Estimates, from a fitted model

# ML-estimated static dielectric constant; ML-estimated thermal conductivity λ [W m⁻¹ K⁻¹]; ML-estimated band gap [electron volts]; ML-estimated Debye temperature θ_D [K]; ML-estimated atomic volume [Å³]
gallium orthovanadate, 10.5 3.9 3.0 514 11.9
Ca0.4Pb0.6SiGe3O9, 12.4 2.2 4.5 427 12.9
ZnAl1.99S0.01O4, 8.3 11 6.4 747 9.5
BiI2.82H0.18, 12.9 0.40 1.7 102 40
CaLaAlO4, 20.0 3.6 5.7 556 12.4
NaGa(CN)4, 3.19 3.3 6.7 170 21
MnCr2Se4, 12.5 2.9 1.1 255 21
DyTeOsO6, 16.5 2.3 1.4 330 13.6
TaMn2InO6, 19.6 3.5 2.8 427 11.9
Ca3LaTa3O12, 31.0 1.5 4.6 432 13.1
CeTiSbO6, 24.2 4.0 2.5 454 13.1
WO0.9S2.1, 19.5 5.6 1.5 231 21
cesium ditungstate, 17.2 1.3 3.7 219 17.4
Bi3Te4F5O10, 24.3 0.9 3.5 233 15.1
Cr0.56Re0.44O2, 19.9 12 0.66 592 10.2
Rb4GeI6, 7.0 0.41 3.0 112 45
Ca3LaNb3O12, 34.1 1.3 4.3 473 13.0
Na2Cd2S3O12, 7.5 1.9 5.4 368 12.6
monoclinic Ba4AlFe3O10 (Cm, #8), 16.5 2.4 2.4 371 15.3
Ag2MoS4, 7.6 1.3 1.8 175 24
LaMn2Se5, 18.7 1.1 0.9 223 23
Ni2GaSbO6, 10.7 7.1 2.9 548 10.3
CaSnGeO5, 14.6 4.3 4.4 459 12.7